A fitted model's guesses for possibly hypothetical materials (not first-principles results).

Calculations on Rb2WO4 (space group C2/m) with ML-HSE06 hybrid DFT yield a formation energy of -2.19 eV per atom.